Within ML-r²SCAN, Zn₂TeSe in Cm, no. 8 (at 300 kelvin) is found to have a phonon frequency below which 90% of the heat is carried of 86 1/cm. Within ML-r²SCAN, SnLi₂F₆ in P4₂/mnm, no. 136 is found to have a phonon zero-point energy EZP of 56 meV per atom. Within ML-r2SCAN+rVV10, HfK₂I₆ in Fm3̄m, no. 225 is found to have an arithmetic mean of the phonon frequencies of 76 1/cm. Ti₈PbSi₁₅O₄₈(100) in P1, no. 1 was studied in ML-r²SCAN, where its azimuthally averaged tensile surface stress equals 0.6 N/m. Sc2Ir3Cu in P-3m1 was studied in ML-r²SCAN, where its ε2 at 1.5 eV excluding the intraband (Drude) term equals 27. RbFe₃Cr₂O₁₄H₆ in R3̄m, no. 166 was studied in ML-r²SCAN, where its hole polaron effective mass equals 4 m0. Ru₃Ag₁₉In₄Al₂La₆ in C2/m, no. 12 was studied in ML-r²SCAN, where its average acoustic velocity equals 2.0 km/s. Within ML-r²SCAN, HoSeO₄Cl(001) in P1̄, no. 2 is found to have an azimuthally averaged tensile surface stress of 1.0 N/m. CaCuW in P-62m was studied in ML-r²SCAN, where its largest intraband plasma frequency equals 4.3 eV. Within ML-r²SCAN, MnLa₆Ge₂S₁₄ in P1, no. 1 (at 300 kelvin) is found to have a heat-carrier mean free path (median) of 53 nm. Within ML-r²SCAN, Mg2CuNi3As4 in P63/mmc is found to have a ρ of 6.3 g/cm^3. Within ML-r2SCAN+rVV10, InCuBF₄ in C2/m, no. 12 is found to have an estimated smallest same-k valence-to-conduction gap with SOC of 1.1 eV. Ni₉Zr₂Ca in R3̄m, no. 166 was studied in ML-r²SCAN, where its C33 equals 283 GPa. BeAu in contact with AlN(0001̄) was studied in ML-r2SCAN with HSE06 band edges (remark: this method failed a lab check), where its p-type barrier height equals 3.0 eV. NaTbBaS₃ in C2/m, no. 12 was studied in ML-r2SCAN+rVV10, where its conduction-band density-of-states effective mass equals 0.7 m0. Sc₂Al₂BRh₃ in I4/mmm, no. 139 was studied in ML-r²SCAN, where its avg. Im ε_inter for λ from 800 to 2500 nm equals 31.